Within ML-r2SCAN, orthorhombic Ti-Cr-Co compound TiCrCo (Imma, no. 74) is found to have a Young's modulus of 197 GPa.

In0.9375Al0.0625As0.9375Sb0.0625/In0.625Al0.1875Ga0.1875As0.75Sb0.25 on InAs(001) was studied in ML-HSE06 + SOC, where its estimated band gap E<sub>g</sub> of In<sub>0.9375</sub>Al<sub>0.0625</sub>As<sub>0.9375</sub>Sb<sub>0.0625</sub> equals 0.317 eV.

Within ML-PBEsol, orthorhombic Ti<sub>6</sub>IrTcO (titanium iridium technetium oxide) (Pmn2<sub>1</sub>, no. 31) is found to have a total DOS at the Fermi energy of 0.95 per eV per atom.

Within ML-HSE06, hexagonal strontium monoselenide (P6<sub>3</sub>/mmc, no. 194) is found to have an estimated lowest direct bandgap including spin-orbit interaction of 3.23 eV.

Within ML-r2SCAN+rVV10, amorphous W<sub>18</sub>Al<sub>17.3</sub>O<sub>34.3</sub>N<sub>30.4</sub> (remark: a learned potential made the glass) is found to have an average cation coordination number of 4.71.

Within ML-r2SCAN+rVV10, hexagonal YB<sub>2</sub>(10-11) covered by face-centered cubic Rh(110) is found to have a contact potential difference V<sub>CPD</sub> of 1.36 eV.

Within ML-r2SCAN+U, CoAl2BO6 (Pnma) is found to have a saturation magnetic polarisation J<sub>s</sub> of 0.003 T.

rhombohedral Ca<sub>8</sub>Ac<sub>2</sub>Mg<sub>3</sub>TiO<sub>16</sub> (R3, no. 146) was studied in ML-r2SCAN shifted to the HSE06 gap, where its refractive index extrapolated to infinite wavelength equals 1.91.

a TiAl(101)/Sc-terminated aluminium diboride-type ScB<sub>2</sub>(0001) stack was studied in ML-r2SCAN+rVV10, where its film–substrate separation equals 2.64 angstrom.

rhombohedral scandium sulphate (R-3, no. 148) was studied in ML-r2SCAN + SOC, where its CB spin splitting equals 0.0 meV.

A15 Nb<sub>3</sub>Te(110) covered by tetragonal Nb<sub>3</sub>Si(110) was studied in ML-r2SCAN+rVV10, where its shortest nearest-neighbor distance across the interface equals 2.58 angstrom.

cubic Cr<sub>6</sub>RuSi (chromium ruthenium silicide) (Pm-3, no. 200) was studied in ML-r2SCAN, where its ρ equals 7.31 g/cm3.